Estimates, from a fitted model

For each compound: ML-estimated formation enthalpy [eV per atom]; ML-estimated melting temperature [kelvins]; ML-estimated bulk modulus B [gigapascals]
P10Zn7: -0.33 1100 78
As6Bi2Ca2Sr11: -1.16 1600 37.6
CuNa2O2: -1.35 1200 64
LuCuO2: -2.62 2100 139
Al2Cl10Re: -1.38 450 11.2
CO4S: -1.15 350 12.1
CHfO4: -2.72 1700 192
CuF6Hf: -3.20 1100 18.5